HgRhF$_{6}$ (P-1) | ML-HSE06 hybrid DFT | estimated least direct gap: 2.22 eV
AlC3N5 (Pmmn) | ML-r²SCAN+rVV10 | estimated least direct gap: 3.02 eV
K2SeBr4Cl2 (I4/mmm) | ML-HSEsol | estimated least direct gap: 2.74 eV
Bi$_{2}$MgSnO$_{6}$ (P2$_{1}$/c) | ML-HSE06 hybrid DFT | estimated least direct gap: 4.22 eV
Ga$_{2}$(SeO$_{3}$)$_{3}$ (P6$_{3}$/m) | ML-HSE06 hybrid DFT | estimated least direct gap: 5.80 eV
KNaNbSbO$_{6}$ (I-4) | ML-HSE06 hybrid DFT | estimated least direct gap: 4.40 eV
V$_{3}$O$_{6}$(AsO$_{4}$) (P-1) | ML-r²SCAN+U | estimated least direct gap: 2.13 eV
P$_{15}$H$_{17}$Cl$_{3}$O$_{3}$ (P-1) | ML-HSE06 hybrid DFT | estimated least direct gap: 3.28 eV